About these data: all values are estimated by a machine-learned model of the named method and are neither calculated nor measured. Some random noise has been added.

The table lists the ML-HSE06 trap binding energy (last interstitial only, all species neutral, positive if trapped) for a single Pd interstitial added to the B3V complex in silicon as 3.2 eV.
Within the ML-HSE06 approximation, the defect-pair binding energy for a single Cu atom replacing Si paired with vanadium at a site normally held by Ge at nearest-neighbour distance in SiGe (remark: all defects neutral) takes the value about 1.81 eV.
At the ML-HSE06 level, the pairing energy (isolated neutral defects minus neutral pair, positive if bound) for the Co_Ge substitutional defect directly beside one Hf atom in an interstitial position in SiGe, ordered as zinc blende (the real alloy is random) is 2.81 eV.
If you need the pair binding energy (neutral charge states, negative if unbound) for SiGe, ordered as zinc blende (the real alloy is random) with Mn occupying one Si site sitting right next to Zn substituting for Ge, ML-HSE06 gives about 0.38 eV.
Based on ML-HSE06, the binding energy of the added interstitial for the Bi2V complex in germanium after capturing the Mn_i defect (remark: all defects neutral) is estimated at about 1.9 eV.
With exchange and correlation described by ML-HSE06, the neutral-state binding energy for the B-on-Si substitution in the first coordination shell of Ca at a site normally held by Si in SiGe (F-43m) is about 0.7 eV.
System: an extra Co atom between lattice sites immediately neighbouring one Li atom in an interstitial position in silicon; functional: ML-HSE06; binding energy (cost of moving the two defects far apart, all species neutral): 1.0 eV.
The ML-HSE06 functional places the pair stabilization energy (energy saved by combining two neutral defects into a neutral complex) for the first-neighbour pair formed by Cl occupying one Si site and Br substituting for Si in Si at 3.3 eV.
According to ML-HSE06, the pair stabilization energy (energy saved by combining two neutral defects into a neutral complex) for the Ga-on-Si substitution and a single Au interstitial side by side in silicon equals 1.3 eV.
Our ML-HSE06 estimate of the neutral complex binding energy for the Al interstitial paired with an interstitial Ni atom at nearest-neighbour distance in SiGe (F-43m) is about 0.8 eV.
